Machine-learning estimates, not calculations

Cmcm YSi(010) covered by Fd-3m YIr2(110) | ML-predicted r²SCAN+rVV10 | work of separation 3.68 J/m²
R-3m Y2C(10-14) covered by Pm-3m TmAu(111) | ML-predicted r²SCAN+rVV10 | work of separation 2.04 J/m²